Zr₂S₄O₆F₄ (space group P2₁/c) | ML-HSE06 | predicted bandgap: 3.58 eV
LiBiSe2 (space group P41212) | ML-HSEsol | predicted bandgap: 1.17 eV